Crystal  Symmetry  Case  Method  Median group velocity of heat-carrying phonons [km/s]
CsNaPRb  P$\bar{3}$m1, No. 164  absolute temperature 300 K  ML-r2SCAN+rVV10  1.56
Al$_2$MgSSe$_3$  P1, No. 1  absolute temperature 300 K  ML-DFT (r2SCAN)  2.46